Neural-network predictions.

crystal; symmetry; case; theory; antisite pair formation energy (nearby sites) [eV]
Sr3Cu2P2Te4; P-3m1; P and Cu on each other's sites, charge: 0; ML-r2SCAN meta-GGA; 1.85
As2O7Sn; Pa-3; Sn–As exchange defect, charge: 0; ML-r2SCAN meta-GGA; 2.74
AgGe3; Pm-3m; Ag–Ge exchange defect, charge: 0; ML-r2SCAN meta-GGA; 0.10
Co3Sb2; P4/m; Sb–Co exchange defect, charge: 0; ML-r2SCAN meta-GGA; 2.70
Ba8RhPdAg2; P2/m; Rh and Pd on each other's sites, charge: 0; ML-r2SCAN meta-GGA; -0.04
FeGeNi6; P4/mmm; Ni–Fe exchange defect, charge: 0; ML-r2SCAN meta-GGA; 0.19
Ti2CrGa5; P4/mmm; Cr and Ga on each other's sites, charge: 0; ML-r2SCAN meta-GGA; 1.06
Ge3NbTi4; P-31m; Ge–Ti exchange defect, charge: 0; ML-r2SCAN meta-GGA; 3.72
Bi4Cr2In; Fd-3m; In–Cr exchange defect, charge: 0; ML-r2SCAN+rVV10; 1.18
Ca2Hf3O8; C2/m; Hf and Ca on each other's sites, charge: 0; ML-r2SCAN meta-GGA; 1.75
Co2Mg; Fd-3m; Co–Mg exchange defect, charge: 0; ML-r2SCAN meta-GGA; 1.17
Be8S11Sc6Se6; Pbcn; Sc–S exchange defect, charge: 0; ML-r2SCAN+rVV10; 6.24